Neural-network predictions for materials that may not exist (not first-principles results):

ML-r²SCAN+rVV10 with HSE06 band edges predicts that Pm-3m NdCd(110) on P-421m BaS3(100) (remark: this method failed a lab check; 4f levels left out) has an n-type barrier height of 0.85 eV.
ML-r²SCAN+rVV10 with HSE06 band edges predicts that P6/mmm NdGa2(0001) on Pmn21 Cu2HgSiSe4(010) (remark: this method failed a lab check; 4f levels left out) has an n-type barrier height of 0.18 eV.
ML-r²SCAN+rVV10 with HSE06 band edges predicts that PtCoO2(01-12) [R-3m] on a TiNb3O6(10-11) [R-3] substrate (remark: this method failed a lab check) has an n-type barrier height of 0.78 eV.
ML-r²SCAN+rVV10 with HSE06 band edges predicts that Pd2Si(10-10) [P-62m] on a Sb2Se3(101) [Pnma] substrate (remark: this method failed a lab check) has an n-type barrier height of 0.51 eV.
ML-r²SCAN+rVV10 with HSE06 band edges predicts that C2/m TaSb2(10-1) on P21/c HfO2(11-1) (remark: this method failed a lab check) has an n-type barrier height of 2.24 eV.
ML-r²SCAN+rVV10 with HSE06 band edges predicts that TiAl(110) [P4/mmm] on an AlN(11-20) [P63mc] substrate (remark: this method failed a lab check) has an n-type barrier height of 2.61 eV.
ML-r²SCAN+rVV10 with HSE06 band edges gives Pm-3m Ba3SnO(110) on Fm-3m SnTe(111) (remark: this method failed a lab check) an n-type barrier height of -0.04 eV.
ML-r²SCAN+rVV10 with HSE06 band edges gives Al(111) [Fm-3m] on a Li3Sb(111) [Fm-3m] substrate (remark: this method failed a lab check) an n-type barrier height of 0.76 eV.
ML-r²SCAN+rVV10 with HSE06 band edges gives P63/m Nb3Se4(10-10) on I-42m NiSi3P4(100) (remark: this method failed a lab check) an n-type barrier height of 0.65 eV.
ML-r²SCAN+rVV10 with HSE06 band edges gives C2/m Ni3Sn4(100) on Pnnm InS(100) (remark: this method failed a lab check) an n-type barrier height of 0.19 eV.
ML-r²SCAN+rVV10 with HSE06 band edges gives Fm-3m Pt(110) on C2/c SnNb2O6(001) (remark: this method failed a lab check) an n-type barrier height of 1.05 eV.
ML-r²SCAN+rVV10 with HSE06 band edges gives P63/mmc MnAs(10-10) on Pnna GeAsSe(001) (remark: this method failed a lab check) an n-type barrier height of 0.89 eV.
ML-r²SCAN+rVV10 with HSE06 band edges predicts that P63/mmc Ti2AlC(0001) on P-3m1 HfSe2(0001) (remark: this method failed a lab check) has an n-type barrier height of 0.10 eV.
ML-r²SCAN+rVV10 with HSE06 band edges predicts that SrSn(010) [Cmcm] on a MnTe(0001) [P63/mmc] substrate (remark: this method failed a lab check) has an n-type barrier height of 0.31 eV.
ML-r²SCAN+rVV10 with HSE06 band edges predicts that Er(10-11) [P63/mmc] on a SnTe(100) [Fm-3m] substrate (remark: this method failed a lab check; 4f levels left out) has an n-type barrier height of 0.29 eV.
ML-r²SCAN+rVV10 with HSE06 band edges predicts that YB12(111) [Fm-3m] on an AgScSe2(10-10) [P-3m1] substrate, fit 2 (remark: this method failed a lab check) has an n-type barrier height of 0.76 eV.
ML-r²SCAN+rVV10 with HSE06 band edges gives NbB(010) [Cmcm] on a CaCN2(01-12) [R-3m] substrate (remark: this method failed a lab check) an n-type barrier height of 1.53 eV.
ML-r²SCAN+rVV10 with HSE06 band edges gives ZrH2(101) [I4/mmm] on a SrAu2O4(110) [I41/a] substrate (remark: this method failed a lab check) an n-type barrier height of 1.21 eV.
ML-r²SCAN+rVV10 with HSE06 band edges gives Im-3m Na(110) on P63/mmc BaAgP(10-12), fit 4 (remark: this method failed a lab check) an n-type barrier height of 0.33 eV.
ML-r²SCAN+rVV10 with HSE06 band edges predicts that CuAl(001) [C2/m] on a GaSb(110) [F-43m] substrate (remark: this method failed a lab check) has an n-type barrier height of 0.50 eV.
ML-r²SCAN+rVV10 with HSE06 band edges gives NbAs2(20-1) [C2/m] on an AlInN2(010) [Pmc21] [wurtzite (10-10)] substrate (remark: this method failed a lab check) an n-type barrier height of 0.43 eV.
ML-r²SCAN+rVV10 with HSE06 band edges gives Fe3O4(100) [Fd-3m] on a Nb2O5(100) [C2/c] substrate (remark: this method failed a lab check) an n-type barrier height of 0.53 eV.
ML-r²SCAN+rVV10 with HSE06 band edges predicts that In(110) [I4/mmm] on a DyNiSb(110) [F-43m] substrate (remark: this method failed a lab check; 4f levels left out) has an n-type barrier height of 0.16 eV.
ML-r²SCAN+rVV10 with HSE06 band edges predicts that Ru(10-11) [P63/mmc] on a Ba2HfS4(001) [I4/mmm] substrate (remark: this method failed a lab check) has an n-type barrier height of -0.79 eV.
ML-r²SCAN+rVV10 with HSE06 band edges predicts that Ti5Te4(110) [I4/m] on a Ge(110) [Fd-3m] substrate (remark: this method failed a lab check) has an n-type barrier height of 0.78 eV.
ML-r²SCAN+rVV10 with HSE06 band edges predicts that Cr2AlC(0001) [P63/mmc] on a Ca3V2O8(100) [C2/m] substrate (remark: this method failed a lab check) has an n-type barrier height of 0.70 eV.
ML-r²SCAN+rVV10 with HSE06 band edges gives TiSi2(010) [Fddd] on a GeTe(11-20) [R3m] substrate (remark: this method failed a lab check) an n-type barrier height of 0.60 eV.
ML-r²SCAN+rVV10 with HSE06 band edges gives Pt5Se4(001) [P21/c] on a Na3As(10-10) [P63/mmc] substrate, fit 3 (remark: this method failed a lab check) an n-type barrier height of 0.32 eV.
ML-r²SCAN+rVV10 with HSE06 band edges predicts that Ti(0001) [P63/mmc] on a CdSiAs2(110) [I-42d] substrate (remark: this method failed a lab check) has an n-type barrier height of 0.51 eV.
ML-r²SCAN+rVV10 with HSE06 band edges predicts that TiSi2(001) [Cmcm] on a La2O3(110) [Ia-3] substrate (remark: this method failed a lab check) has an n-type barrier height of 1.41 eV.
ML-r²SCAN+rVV10 with HSE06 band edges gives Al(100) [Fm-3m] on a B6P(10-11) [R-3m] substrate, fit 2 (remark: this method failed a lab check) an n-type barrier height of 1.25 eV.
ML-r²SCAN+rVV10 with HSE06 band edges predicts that Pm-3m PrMg(100) on Cc Cu2SnS3(010) (remark: this method failed a lab check; 4f levels left out) has an n-type barrier height of -0.13 eV.